Within ML-r2SCAN+rVV10, S and K on each other's sites in KCuPtS3 (P1) (charge: 0) is found to have an antisite pair formation energy (nearby sites) of 3.19 eV.
Within ML-r²SCAN, Zr₃TaN (Cmcm, no. 63) (remark: without LO-TO splitting) is found to have an ω_max(Γ) of 480 cm⁻¹.
Within ML-r²SCAN, the (010) surface of SiCuZr2 (Cmcm) is found to have an E_surf of 1.65 J m⁻².
Within ML-r²SCAN, Mg10Si16Sn21Ir5 (Amm2) is found to have an incompressibility of 75 GPa.
Within ML-r2SCAN+rVV10, cubic Cu₃NbSe₄(100) covered by cubic HoTl(100) (remark: this method failed a lab check) is found to have an ideal work of separation (W_sep) of 2.33 J m⁻².
CdTe/Hg0.375Cd0.625S0.25Te0.75 on CdTe(110) was studied in ML-HSE06 + spin-orbit coupling (remark: this method failed a lab check), where its valence band discontinuity ΔEv (positive if higher in CdTe) equals -0.11 eV.
hexagonal Ti₂AlN(0001) covered by tetragonal MoSi₂(001) was studied in ML-r2SCAN+rVV10 (remark: this method failed a lab check), where its ideal work of separation (W_sep) equals 4.96 J m⁻².
the (112) ordered Hg₀.₅Mg₀.₅O surface (P4̄m2, no. 115) (from the bulk band edges) was studied in ML-r²SCAN, where its ionization potential equals 5.90 eV.
Ta₁₉Ge₅ (Pmmm, no. 47) was studied in ML-r²SCAN, where its incompressibility equals 203 GPa.
a-SiSrMgOx (Si:Sr:Mg = 63:19:18) was studied in ML-r2SCAN+rVV10 (remark: a learned potential made the glass), where its energy of formation ΔEf equals -3.08 eV per atom.
the (201) Ta₄Nb₅Ru surface (P4/mmm, no. 123) was studied in ML-r²SCAN, where its E_surf equals 2.67 J m⁻².
the β-Al₀.₂₅In₀.₅Ga₁.₂₅O₃/β-Al₁.₅In₀.₂₅Ga₀.₂₅O₃ heterojunction, pseudomorphic on β-AlGaO₃(2̄01) was studied in an ML model of a dielectric-dependent hybrid + spin-orbit coupling (remark: this method failed a lab check), where its conduction band discontinuity ΔEc (positive if higher in β-Al₁.₅In₀.₂₅Ga₀.₂₅O₃) equals 1.11 eV.